{"compound": "Ba16PrAg8Sc7O32", "space_group": "I4/mmm, no. 139", "system": "at 300 K", "method": "ML-r²SCAN", "median heat-carrier speed [km s⁻¹]": 2.18}
{"compound": "AcNiRuO6", "space_group": "P312", "system": "at 300 K", "method": "ML-r2SCAN+U", "median heat-carrier speed [km s⁻¹]": 2.51}
{"compound": "Cd4MnS5", "space_group": "P3m1, no. 156", "system": "at 300 K", "method": "ML-r²SCAN", "median heat-carrier speed [km s⁻¹]": 1.79}
{"compound": "Cs2CdCl3F", "space_group": "Immm", "system": "at 300 K", "method": "ML-r2SCAN+rVV10", "median heat-carrier speed [km s⁻¹]": 1.64}
{"compound": "K3Fe2Br9", "space_group": "P63/mmc", "system": "at 300 K", "method": "ML-r2SCAN+U+rVV10", "median heat-carrier speed [km s⁻¹]": 1.33}
{"compound": "MnW3O12", "space_group": "P-1, no. 2", "system": "at 300 K", "method": "ML-r2SCAN+U", "median heat-carrier speed [km s⁻¹]": 2.71}
{"compound": "K2ZnBr4", "space_group": "Pnma", "system": "at 300 K", "method": "ML-r2SCAN+rVV10", "median heat-carrier speed [km s⁻¹]": 1.25}
{"compound": "NaS2", "space_group": "I-42d", "system": "at 300 K", "method": "ML-r²SCAN", "median heat-carrier speed [km s⁻¹]": 1.84}